## Ti3TeRh2 (space group P4/mmm, #123)
ML-r2SCAN meta-GGA results
maximum plasma frequency: 3.51 eV

## SrLa2GaN (space group P4/mmm)
ML-r²SCAN+rVV10 results
imaginary part of the dielectric constant due to interband transitions at 1 eV: 19.0